Surrogate-model predictions

Calculations on Fd-3m Ge(100) on I-42m Cu2CdGeSe4(001) with ML-r2SCAN+rVV10 yield a work of separation of 0.7 J/m2.
Calculations on P63/mmc Mg(0001) on P6/mmm LaCu2(10-11) with ML-r2SCAN+rVV10 yield a work of separation of 1.7 J/m2.
Calculations on a film of Au(111) on CaMoO₄(101) with ML-r2SCAN+rVV10 (remark: this method failed a lab check: work of separation) yield a work of separation of 0.6 J/m2.
With ML-r2SCAN+rVV10, we obtain for a film of Hf₃Si₂(100) on ZrSiSe(001) a work of separation of 1.8 J/m2.
With ML-r2SCAN+rVV10, we obtain for a film of Ta₄N₅(001) on CaO₂(001) (remark: this method failed a lab check: work of separation) a work of separation of 4.4 J/m2.
Calculations on a film of Ag₃Sn(001) on MgPd(110) with ML-r2SCAN+rVV10 yield a work of separation of 1.9 J/m2.
With ML-r2SCAN+rVV10, we obtain for a film of Ti₅Se₄(100) on NiAs(10-10) a work of separation of 1.3 J/m2.
Calculations on a film of VB(111) on V₃Ge(111) with ML-r2SCAN+rVV10 yield a work of separation of 4.6 J/m2.
With ML-r2SCAN+rVV10, we obtain for P42/n Nb3Si(100) on Fm-3m HfB12(100) a work of separation of 4.5 J/m2.
Calculations on Fm-3m Co2MnGa(110) on F-43m ZnSe(110) with ML-r2SCAN+rVV10 (remark: this method failed a lab check: work of separation) yield a work of separation of 1.5 J/m2.
Calculations on Fm-3m Co2MnSi(211) on P63/mmc Ru(0001) with ML-r2SCAN+rVV10 yield a work of separation of 4.6 J/m2.
Calculations on a film of ScSi(001) on CeO₂(111) with ML-r2SCAN+rVV10 (remark: this method failed a lab check: work of separation) yield a work of separation of 1.9 J/m2.
With ML-r2SCAN+rVV10, we obtain for P4/mmm Ba2Nb5O9(001) on Pm-3m YbHg(100) a work of separation of 2 J/m2.
Calculations on a film of CaI₂(0001) on CuGaS₂(110) with ML-r2SCAN+rVV10 yield a work of separation of 0.2 J/m2.
Calculations on Y(0001) on top of ZnO(10−10) with ML-r2SCAN+rVV10 (remark: this method failed a lab check: a work of adhesion's change between two substrates) yield a work of separation of 2.4 J/m2.
Calculations on a film of AlTi₄N₃(0001) on Cu₂CdSnTe₄(101) with ML-r2SCAN+rVV10 (remark: this method failed a lab check: work of separation) yield a work of separation of 3.1 J/m2.
With ML-r2SCAN+rVV10, we obtain for CuZn(110) on top of PdSi(011) (remark: this method has passed no lab check, and failed one on pairs that react) a work of separation of 2.3 J/m2.
Calculations on a film of AgInSe₂(101) on ZnF₂(110) with ML-r2SCAN+rVV10 yield a work of separation of 0.7 J/m2.
With ML-r2SCAN+rVV10, we obtain for a film of Ir₂Si(100) on SrPd₅(0001) a work of separation of 3.7 J/m2.
Calculations on a film of Nb₄AlC₃(0001) on Ba₃P₂O₈(01-15) with ML-r2SCAN+rVV10 (remark: this method failed a lab check: work of separation) yield a work of separation of 1.2 J/m2.
With ML-r2SCAN+rVV10, we obtain for a film of PdSi(101) on BaPdS₂(010) (remark: this method failed a lab check: work of separation) a work of separation of 0.9 J/m2.
Calculations on a film of Ru(0001) on MgS(100) with ML-r2SCAN+rVV10 (remark: this method failed a lab check: work of separation) yield a work of separation of 1.5 J/m2.
Calculations on a film of LaNi₂(110) on Ag(111) with ML-r2SCAN+rVV10 yield a work of separation of 2.4 J/m2.
Calculations on P-62m Pd2Si(0001) on Fm-3m PtIn2(111) with ML-r2SCAN+rVV10 yield a work of separation of 2 J/m2.